Surrogate-model predictions

crystal, theory, work of separation [J m-2]
Fm-3m PrH2(110) on Cmcm CrB(010), surrogate r²SCAN+rVV10, 2.83